Machine-learning estimates, not calculations

I4/mmm Pt2Si(112) on P63/mmc Zr2InN(0001) | ML-estimated r²SCAN+rVV10 | work of separation: 4.5 J/m²
Ag(111) coating on ZnAl2O4(001) (spinel structure) | ML-estimated r²SCAN+rVV10 (remark: this method failed a lab check: a work of adhesion's change between two substrates) | work of separation: 0.72 J/m²
P-6m2 ZrTe(10-11) on Pnma K2SO4(100) | ML-estimated r²SCAN+rVV10 (remark: this method failed a lab check: work of separation) | work of separation: 0.81 J/m²
cubic Ir(100)/rhombohedral NaTmS2(10-14) | ML-estimated r²SCAN+rVV10 (remark: this method failed a lab check: work of separation) | work of separation: 2.19 J/m²